According to ML-r2SCAN, MgBeIn4O9 in P-1 has an electronic dielectric permittivity εel (r2SCAN meta-GGA) of 4.13.